{"formula": "Mg-Cu-Ga compound Mg6CuGa", "sg": "I4/mmm", "xc": "ML-r2SCAN", "predicted VBM–CBM gap [eV]": 0.0}
{"formula": "thallium bismuth sulfide (TlBiS2)", "sg": "P6_3/mmc", "xc": "ML-r2SCANh", "predicted VBM–CBM gap [eV]": 1.1}
{"formula": "YGa3Ni2Sn6Ir6", "sg": "P-3m1", "xc": "ML-r2SCAN", "predicted VBM–CBM gap [eV]": 0.0}
{"formula": "zirconium lead carbide (Zr2PbC)", "sg": "P3m1", "xc": "ML-r2SCAN", "predicted VBM–CBM gap [eV]": 0.0}